{"formula": "CsRbLi2Pu2Cl10", "sg": "Pban", "xc": "ML-r²SCAN+rVV10", "mean electron mass [m_e]": 26.1}
{"formula": "PbZrO3/SrHfO3 on KTaO3(001)", "xc": "an ML model of a dielectric-dependent hybrid with spin–orbit coupling", "remark": "this method failed a lab check", "electron barrier from the first layer into the second [eV]": 1.99}
{"formula": "a-Si0.75B0.13Nb0.12O2", "xc": "ML-r²SCAN with HSE06's shift", "remark": "a learned potential made the glass; this method failed a lab check", "estimated Tauc gap [eV]": 5.19}
{"formula": "V6C5", "sg": "C2/m", "xc": "ML-r2SCAN", "phonon-limited resistivity at 300 K [μΩ cm]": 33.9}